# Approximate values from a learned model

compound, theory, remark, ΔE_form [eV per atom]
"a-Ge-Sb-Se-Te (32 at.% Sb, 26 at.% Se and 7 at.% Te, balance Ge)", ML-r2SCAN+D3, a learned potential made the glass, -0.02
amorphous Ge33As12Sb6Se49, ML-r2SCAN+D3, a learned potential made the glass, -0.10
amorphous Mg58Al38Si4 oxide, ML-r2SCAN meta-GGA, a learned potential made the glass, -2.94
amorphous Si55Pr37Ta8 oxide, ML-r2SCAN meta-GGA, a learned potential made the glass, -3.21